These calculated values have been blurred a little, so none is exact

Nb (space group Im-3m), H migration by the interstitial mechanism, bcc by approximate DFT-r2SCAN => three-dimensional migration energy 0.15 eV